Q: What does ML-r²SCAN+rVV10 give for NaGeBrF2 (P21/m)?
A: The estimated band gap is 3.81 eV.